Estimated by a model fitted to DFT

θ-Al₂O₃, selenium–iron defect pair (Se_O–Fe_Al); ML-HSE06; pairing energy (Fe_Al¹⁻ + Se_O⁰ → (Fe_Al-Se_O)¹⁻, positive = bound) 0.53 eV